Values estimated by a neural network for possibly hypothetical materials (not first-principles results).

InAgSn2Te7 (space group #87) by ML-rev-vdW-DF2 -> predicted band gap E_g 0.00 eV
Ge (space group #194), H_i by ML-r2SCAN with HSE06 band edges (remark: further charges may be stable) -> (1+/0) thermodynamic transition level above the valence band edge 0.25 eV
amorphous Si94Ti4Ta2 oxynitride with 28% N by ML-r2SCAN meta-GGA (remark: a learned potential made the glass) -> predicted E_g including tail states 2.34 eV
BiFeO3 (space group #161) by ML-r2SCAN+U+rVV10 (remark: without LO-TO splitting) -> highest optical phonon frequency at Γ 669 cm^-1
Ba3CaSb2O9 (space group #194) by ML-r2SCANh -> static dielectric constant κ 19.8
amorphous YSiHfZrON (17.1 at.% Y, 9.8 at.% Si, 7.7 at.% Hf, 6.1 at.% Zr, 32.7 at.% O and 26.7 at.% N) by ML-r2SCAN+rVV10 (remark: a learned potential made the glass) -> energy of formation ΔE_f -2.69 eV per atom
Na2Ce10Bi6Te3S22 (space group P21) by ML-r2SCAN+rVV10 -> predicted band gap E_g 0.40 eV
DyNiSb(110)/ZnSnAs2(101) junction by ML-r2SCAN+rVV10 with HSE06 band edges (remark: 4f levels left out) -> valence band offset of DyNiSb with respect to ZnSnAs2 0.23 eV